Estimated by a model fitted to DFT

diamond cubic Si (Fd-3m), Pd at a site normally held by Si next to the F_i defect by surrogate HSE06 -> neutral complex dissociation energy 1.34 eV